Estimated by a model fitted to DFT

With surrogate HSE06, we obtain for Pd_i with charge +4 in ZrO2 (space group P21/c) (monoclinic) a diffusion barrier of 3.35 eV. Calculations on diffusing F interstitials, q = +1 in TiO2 (anatase) with surrogate r2SCAN yield a migration barrier of 1.62 eV. With estimated r2SCAN, we obtain for S(O) diffusing via V(O), q = +2 in ZrSiO4 (zircon-type) a diffusion barrier of 2.36 eV. With estimated r2SCAN, we obtain for migration of interstitial F in Ir (space group Fm-3m) (fcc) a migration enthalpy of 0.55 eV. Calculations on an extra, interstitial Fe atom beside a Sn_Hf substitution in polar orthorhombic HfO2 with surrogate HSE06 (remark: shallow levels aren't counted) yield an energy of the +4/+3 transition above the valence band top of 1 eV. With ML-estimated HSE06, we obtain for C on B's site next to interstitial vanadium (V, which isn't a vacancy) in BN (space group F-43m) (remark: shallow levels aren't counted) a double acceptor level (−/2−) below E_c of 0.09 eV. With ML-HSE06, we obtain for the Nb_Si-Be_i pair in alpha-quartz SiO2 (space group P3221) (remark: shallow levels aren't counted) a +1/-1 ionization level above the VBM of 6.37 eV. With ML-HSE06, we obtain for the nearest-neighbour configuration of a vacancy on the C sublattice and Cr substituting for C in 4H-SiC (space group P63mc) a stabilization energy of the pair in Cr_C(0) + v_C(+1) → Cr_C–v_C(+1) of 1.93 eV.